Compound & Space group & System & Method & Remark & Result \\
\hline
Pt2SnO6 & P-31m & - & ML-r2SCAN, quasi-harmonic to first order & - & r2SCAN-calculated average linear thermal expansivity at T = 300 K 5 10⁻⁶/K \\
MoO3 & P-1 & (001) surface & ML-DFT-r2SCAN & - & surface energy γ 0.3 J/m^2 \\
Ir$_{2}$As (1 1 0) surface & Pnma & - & ML-DFT-r2SCAN & - & electron work function 5.0 eV \\
(Ba,Ca)O$_{x}$-inserted amorphous SiO$_{2}$/HfO$_{2}$ (inserted cations: 75% Ba, 25% Ca) & - & - & ML-DFT-r2SCAN & a learned potential made the glass; this method failed a lab check; the HfO2 is largely crystalline & threshold voltage shift -1.28 V \\
calcium metaborate (001) (Pbcn)/AlInAs$_{2}$(112) (P$\bar{4}$m2) [zincblende (110)] interface & - & - & ML-r2SCAN+rVV10 with HSE06 band edges & - & valence band offset of the film with respect to the substrate -3.2 eV \\
La$_{8}$Co$_{2}$S (1 0 0) surface & C2/m & - & ML-DFT-r2SCAN & - & electron work function 2.6 eV \\
MnCo$_{2}$B$_{4}$ & Immm & - & ML-DFT-r2SCAN & - & shear modulus G 166 GPa \\
bilayer CoTe & - & - & ML-r2SCAN+rVV10 & this method failed a lab check & W$_{sep}$ 0.37 J/m^2 \\